Estimated by a model fitted to DFT

CoPt(100) (P4/mmm) on top of Zr<sub>5</sub>Si<sub>3</sub>(10-11) (P6<sub>3</sub>/mcm) | surrogate r2SCAN+rVV10 | work of separation: 4.41 J/m²
ZrIr<sub>3</sub>(110) (Pm-3m) on top of OsAl<sub>2</sub>(101) (I4/mmm) | surrogate r2SCAN+rVV10 (remark: this method failed a lab check: work of separation) | work of separation: 4.91 J/m²
Pb(111) on Ca-ended CaTiO3(010) (orthorhombic perovskite structure) | surrogate r2SCAN+rVV10 (remark: this method failed a lab check: a work of adhesion's change between two substrates) | work of separation: 0.45 J/m²
Fm-3m ScSb(100) on Pm-3m Fe4N(100) | surrogate r2SCAN+rVV10 | work of separation: 2.64 J/m²